Within ML-HSE06, CaAlSiO4Br (C2/c) is found to have an electronic part of the polarisability (α<sub>el</sub>) of 10.2 Å³ per formula unit. Within ML-HSE06, SrSnTiO<sub>5</sub> (C2/c, No. 15) is found to have an electronic part of the polarisability (α<sub>el</sub>) of 12.6 Å³ per formula unit. CaAlGeH (P3m1, No. 156) was studied in ML-HSE06, where its electronic part of the polarisability (α<sub>el</sub>) equals 14.0 Å³ per formula unit. Gd<sub>4</sub>Hf<sub>3</sub>O<sub>12</sub> (P-1, No. 2) was studied in ML-HSE06, where its electronic part of the polarisability (α<sub>el</sub>) equals 31.1 Å³ per formula unit. KCa<sub>12</sub>Si<sub>4</sub>O<sub>18</sub>(SeO<sub>4</sub>)<sub>2</sub>F (R-3m, No. 166) was studied in ML-HSE06, where its electronic part of the polarisability (α<sub>el</sub>) equals 49.5 Å³ per formula unit. BaNbWO6 (C2) was studied in ML-HSE06, where its electronic part of the polarisability (α<sub>el</sub>) equals 16.8 Å³ per formula unit. Within ML-r2SCAN+U and HSE06, GeZnF<sub>6</sub> (R-3, No. 148) is found to have an electronic part of the polarisability (α<sub>el</sub>) of 6.24 Å³ per formula unit. Li4UNb4O15 (I4/m) was studied in ML-r2SCAN, where its electronic part of the polarisability (α<sub>el</sub>) equals 37.4 Å³ per formula unit. Within ML-r2SCAN and HSE06, Y<sub>2</sub>IrS<sub>6</sub> (P2<sub>1</sub>/c, No. 14) is found to have an electronic part of the polarisability (α<sub>el</sub>) of 32.1 Å³ per formula unit. Within ML-HSE06, LaNbFe<sub>2</sub>Te<sub>2</sub>Ir<sub>2</sub>O<sub>12</sub> (Cmcm, No. 63) is found to have an electronic part of the polarisability (α<sub>el</sub>) of 36.9 Å³ per formula unit. CdSnVO<sub>5</sub> (C2/c, No. 15) was studied in ML-HSE06, where its electronic part of the polarisability (α<sub>el</sub>) equals 13.0 Å³ per formula unit. YAu<sub>3</sub>Sc<sub>4</sub>O<sub>12</sub> (I4/mmm, No. 139) was studied in ML-r2SCAN, where its electronic part of the polarisability (α<sub>el</sub>) equals 33.9 Å³ per formula unit. Within ML-HSE06, CaCu(SO<sub>3</sub>)<sub>2</sub> (C2/c, No. 15) is found to have an electronic part of the polarisability (α<sub>el</sub>) of 13.1 Å³ per formula unit. Sr3BaTe4 (Cmmm) was studied in ML-HSE06, where its electronic part of the polarisability (α<sub>el</sub>) equals 43.1 Å³ per formula unit. Sr5SeS4 (C2/m) was studied in ML-r2SCAN, where its electronic part of the polarisability (α<sub>el</sub>) equals 35.5 Å³ per formula unit. Within ML-r2SCAN, In<sub>2</sub>Zn<sub>2</sub>O<sub>5</sub> (Pnma, No. 62) is found to have an electronic part of the polarisability (α<sub>el</sub>) of 14.7 Å³ per formula unit. Ga<sub>3</sub>Ag<sub>10</sub>PSe<sub>9</sub>O<sub>3</sub> (Pc, No. 7) was studied in ML-HSE06, where its electronic part of the polarisability (α<sub>el</sub>) equals 55.5 Å³ per formula unit. Ba<sub>3</sub>LaNb<sub>3</sub>O<sub>12</sub> (R3m, No. 160) was studied in ML-r2SCAN, where its electronic part of the polarisability (α<sub>el</sub>) equals 36.9 Å³ per formula unit. Within ML-r2SCAN and r2SCAN+rVV10, Mg5TeS4 (P3m1) is found to have an electronic part of the polarisability (α<sub>el</sub>) of 29.6 Å³ per formula unit. Within ML-r2SCAN and r2SCAN+rVV10, Hg<sub>5</sub>Ga<sub>2</sub>S<sub>8</sub> (I-4m2, No. 119) is found to have an electronic part of the polarisability (α<sub>el</sub>) of 59.6 Å³ per formula unit. Within ML-HSE06, SrCoReO<sub>6</sub> (P312, No. 149) is found to have an electronic part of the polarisability (α<sub>el</sub>) of 15.7 Å³ per formula unit. Within ML-HSE06, C<sub>6</sub>H<sub>6</sub>N<sub>4</sub>S<sub>2</sub> (P2<sub>1</sub>/c, No. 14) is found to have an electronic part of the polarisability (α<sub>el</sub>) of 12.3 Å³ per formula unit. Within ML-HSE06, Ba2InSb2F (P42/mcm) is found to have an electronic part of the polarisability (α<sub>el</sub>) of 32.5 Å³ per formula unit. Within ML-r2SCAN and r2SCAN+rVV10, AgBe2GaS4 (I-42m, tetragonal) is found to have an electronic part of the polarisability (α<sub>el</sub>) of 19.9 Å³ per formula unit.